These notes report only estimates from a machine-learned model of what the named methods would give, not calculations or measurements. Some random noise has been added.

The short answer is that the ML-estimated HSE06 hybrid DFT trapping energy (energy released when the neutral cluster binds one more neutral interstitial) for interstitial gold added to a complex of one vacancy and two Ga on adjoining lattice sites in diamond cubic silicon is 5.02 eV.
System: a single sulfur interstitial bound to the vacancy-dopant cluster B4V in diamond cubic Si (remark: all defects neutral); functional: ML-estimated HSE06 hybrid DFT; interstitial-to-cluster binding energy: about 4.97 eV.
With ML-estimated HSE06 hybrid DFT, the interstitial trapping energy for diamond cubic elemental silicon (Fd-3m) containing zirconium at an interstitial site attached to the dopant-decorated vacancy In3V (remark: all defects neutral) is 1.8 eV.
In ML-estimated HSE06 hybrid DFT, the total association energy (energy released when the vacancy and all dopants come together, all species neutral) associated with a dopant-vacancy complex of composition Bi2Al2V in diamond-cubic Ge is about 4.34 eV.
For C on Ge's site next to interstitial W in zinc-blende SiGe (F-43m, an ordered alloy), ML-estimated HSE06 hybrid DFT gives the binding energy (positive if they attract) (between neutral defects) as 0.5 eV.
ML-estimated HSE06 hybrid DFT E_bind for neutral defects (energy released on pairing) for a Re_Si-In_Si pair in diamond cubic Si (Fd-3m): about -0.1 eV.
Here the binding energy (positive if they attract) (between neutral defects) for the (Ta_Ge + Mn_Si) complex in zinc-blende Si0.5Ge0.5 (alloy in an ordered configuration) is given by ML-estimated HSE06 hybrid DFT as 2.9 eV.
For Mn on Si's site next to interstitial vanadium in diamond cubic Si (Fd-3m), the binding energy (positive if they attract) (between neutral defects) at the ML-estimated HSE06 hybrid DFT level of theory is 2.9 eV.
The entry for a chromium-on-silicon substitution paired with a bismuth-on-silicon substitution in zinc blende GeSi (#216, ordered mixed crystal) records the ML-estimated HSE06 hybrid DFT pair binding energy (neutral pair from neutral constituents, > 0 is attractive) as about 1.14 eV.
Evaluating the association energy (neutral pair from neutral constituents, isolated defects minus complex) for Cr on Si's site next to interstitial Pt in zinc-blende SiGe (F-43m, an ordered alloy) with ML-estimated HSE06 hybrid DFT gives 1.9 eV.
Note that the ML-estimated HSE06 hybrid DFT interstitial binding energy (relative to the existing neutral cluster and a distant neutral interstitial, positive if bound) for Ge containing a single silver interstitial attached to a vacant site bordered by two Se in substitutional positions is 2.5 eV.
The value we adopt for the ML-estimated HSE06 hybrid DFT binding energy of the complex (neutral pair from neutral constituents, energy released on pairing) of Bi on Ge's site next to interstitial B in diamond-cubic Ge (Fd-3m) is 0.6 eV.
With exchange and correlation described by ML-estimated HSE06 hybrid DFT, the binding energy E_b (energy cost of separating the pair) for neutral defects for the (H_Si–Ni_Si) defect complex in diamond cubic silicon (Fd-3m) is 1.6 eV.
